Approximate values from a learned model for real and hypothetical materials

According to ML-r²SCAN+U, Sr5MgFe6W4O22 (space group P-3) has a mean electron effective mass of 3.5 m_e.